Surrogate-model predictions

Compound, Space group, Case, Method, Remark, Result
zinc-blende GaAs, F-43m, S on As's site next to interstitial Na, estimated hybrid DFT (HSE06), shallow levels aren't counted, trap depth E_c − E_t (0/2+) 0.23 eV
diamond cubic Si, -, Cl_i-Ge_Si, estimated hybrid DFT (HSE06), -, pair binding energy (energy cost of separating the pair) for neutral defects -0.05 eV